Surrogate-model predictions

Task: estimate the ML-predicted r²SCAN+rVV10 result for trigonal Ge2Sb2Te5(0001) with a cubic LaB6(111) overlayer (remark: this method failed a lab check: work of separation).
Answer: work per unit area to separate the interface into two free surfaces 0.45 J/m²

Q: What does ML-predicted r²SCAN+rVV10 give for trigonal Sm2O2Se(01-11) with a cubic Fe(100) overlayer (remark: this method failed a lab check: work of separation)?
A: The work per unit area to separate the interface into two free surfaces is 1.74 J/m².